Surrogate-model predictions for materials that may not exist (not simulated directly):

We ran ML-r2SCAN on Nb3Zr deposited on a-Al2O3 (remark: a learned potential made the glass) and found that its unrelaxed W_sep is 3.1 J m-2.
We ran ML-r2SCAN on Ti3Fe deposited on a-HfO2, interfacial oxygen 4.5 nm⁻² (remark: a learned potential made the glass) and found that its unrelaxed W_sep is 3.8 J m-2.
When Ru deposited on a-SiO2 is calculated with ML-r2SCAN (remark: a learned potential made the glass), the unrelaxed W_sep is 0.9 J m-2.
When crystalline Fe3Tl deposited on a-ZrO2, interfacial oxygen 7 nm⁻² is calculated with ML-r2SCAN (remark: a learned potential made the glass), the unrelaxed W_sep is 2.2 J m-2.
We ran ML-r2SCAN on WSi3 deposited on a-ZrO2 (remark: a learned potential made the glass) and found that its unrelaxed W_sep is 1.8 J m-2.
We ran ML-r2SCAN on AlSi deposited on a-ZrO2 (remark: a learned potential made the glass) and found that its unrelaxed W_sep is 2.4 J m-2.
We ran ML-r2SCAN on C3Bi deposited on a-Al2O3 (remark: a learned potential made the glass) and found that its unrelaxed W_sep is 0.6 J m-2.
When LuPb on amorphous ZrO2 is calculated with ML-r2SCAN (remark: a learned potential made the glass), the unrelaxed W_sep is 2.8 J m-2.